Surrogate-model predictions

formula & functional & remark & work of separation [J/m²] \\
\hline
tetragonal ZrH$_{2}$(101)/tetragonal PbTiO$_{3}$(100) & surrogate r²SCAN+rVV10 & this method failed a lab check: work of separation & 1.8 \\
hexagonal NiSb(10$\bar{1}$0)/cubic LaRu$_{2}$(100) & surrogate r²SCAN+rVV10 & - & 2.6 \\